A fitted model's guesses.

Crystal & Theory & Remark & Formation energy [eV/atom] \\
\hline
amorphous 60.2Na$_{2}$O–30.5MgO–9.3Al$_{2}$O$_{3}$ (mol%) & ML-r²SCAN+rVV10 & a learned potential made the glass & -2.18 \\
amorphous 47.2HfO$_{2}$–40.4ZrO$_{2}$–12.4Ta$_{2}$O$_{5}$ (mol%) & ML-r²SCAN+rVV10 & a learned potential made the glass & -3.54 \\
amorphous 40B$_{2}$O$_{3}$–22Lu$_{2}$O$_{3}$–20Al$_{2}$O$_{3}$–18La$_{2}$O$_{3}$ (mol%) & ML-r²SCAN+rVV10 & a learned potential made the glass & -3.24 \\
amorphous Hf$_{0.77}$La$_{0.23}$O$_{1.325}$N$_{0.374}$ & ML-r²SCAN+rVV10 & a learned potential made the glass & -3.28 \\
amorphous Fe$_{75}$P$_{10}$La$_{10}$C$_{5}$ & ML-DFT-r2SCAN & a learned potential made the glass & -0.02 \\
amorphous B90Co10 oxynitride with 71% N & ML-r²SCAN+rVV10 & a learned potential made the glass & -1.34 \\
amorphous 33.3Nb$_{2}$O$_{5}$–53.3ZrO$_{2}$–13.3MgO (mol%) & ML-r²SCAN+rVV10 & a learned potential made the glass & -3.17 \\
amorphous Fe$_{67}$B$_{27}$P$_{6}$ & ML-DFT-r2SCAN & a learned potential made the glass & -0.05 \\
amorphous Al$_{13}$Te$_{50}$Se$_{37}$ & ML-r²SCAN+rVV10 & a learned potential made the glass & -0.17 \\
amorphous As$_{53}$Te$_{19}$Se$_{28}$ & ML-r²SCAN+rVV10 & a learned potential made the glass & 0.06 \\
amorphous Y14Te83S3 & ML-r²SCAN+rVV10 & a learned potential made the glass & -0.22 \\
amorphous 76SiO$_{2}$–24TiO$_{2}$ (mol%) & ML-r²SCAN+rVV10 & a learned potential made the glass & -3.03 \\
amorphous Cu72N28 & ML-DFT-r2SCAN & a learned potential made the glass & 0.41 \\
amorphous C$_{65}$Al$_{35}$ (density 2.608 g/cm³) & ML-r²SCAN+rVV10 & a learned potential made the glass & 0.34 \\
amorphous Se63Al37 oxide & ML-r²SCAN+rVV10 & a learned potential made the glass & -1.76 \\
amorphous Co67B15Fe18 & ML-DFT-r2SCAN & a learned potential made the glass & 0.04 \\
amorphous 62TeO$_{2}$–26BaO–12SnO$_{2}$ (mol%) & ML-r²SCAN+rVV10 & a learned potential made the glass & -1.69 \\
amorphous 90.4SiO$_{2}$–6.4B$_{2}$O$_{3}$–3.2GeO$_{2}$ (mol%) & ML-r²SCAN+rVV10 & a learned potential made the glass & -2.89 \\
amorphous Ni84W16 & ML-DFT-r2SCAN & a learned potential made the glass & 0.12 \\
amorphous Co$_{63}$B$_{31}$Mo$_{6}$ & ML-DFT-r2SCAN & a learned potential made the glass & -0.01 \\
amorphous 97.4ZrO$_{2}$–2.6Al$_{2}$O$_{3}$ (mol%) & ML-r²SCAN+rVV10 & a learned potential made the glass & -3.64 \\
amorphous 22.7Nb$_{2}$O$_{5}$–35.6TiO$_{2}$–31.9HfO$_{2}$–9.8ZrO$_{2}$ (mol%) & ML-r²SCAN+rVV10 & a learned potential made the glass & -3.26 \\
amorphous Al$_{58}$C$_{42}$ (density 2.414 g/cm³) & ML-r²SCAN+rVV10 & a learned potential made the glass & 0.13 \\
amorphous 41.2Ta$_{2}$O$_{5}$–47.3PbO–11.5Sc$_{2}$O$_{3}$ (mol%) & ML-r²SCAN+rVV10 & a learned potential made the glass & -2.81 \\
amorphous Fe$_{40}$Mg$_{46}$Nb$_{14}$ & ML-DFT-r2SCAN & a learned potential made the glass & 0.20 \\
amorphous 46.3GeO$_{2}$–31.7SnO$_{2}$–11.6K$_{2}$O–10.4In$_{2}$O$_{3}$ (mol%) & ML-r²SCAN+rVV10 & a learned potential made the glass & -1.79 \\
amorphous Al69Ag18Ca13 oxide & ML-r²SCAN+rVV10 & a learned potential made the glass & -2.91 \\
amorphous 51.9HfO$_{2}$–20.7La$_{2}$O$_{3}$–20Nb$_{2}$O$_{5}$–7.4Ta$_{2}$O$_{5}$ (mol%) & ML-r²SCAN+rVV10 & a learned potential made the glass & -3.46 \\
amorphous Ta67Y23Ge10 oxide & ML-r²SCAN+rVV10 & a learned potential made the glass & -3.10 \\
amorphous 45.6Ta$_{2}$O$_{5}$–15.8Al$_{2}$O$_{3}$–14Nb$_{2}$O$_{5}$–24.6SiO$_{2}$ (mol%) & ML-r²SCAN+rVV10 & a learned potential made the glass & -3.00 \\
amorphous H67B18Ca15 oxide & ML-r²SCAN+rVV10 & a learned potential made the glass & -2.17 \\
amorphous Fe69Ni19B12 & ML-DFT-r2SCAN & a learned potential made the glass & 0.05 \\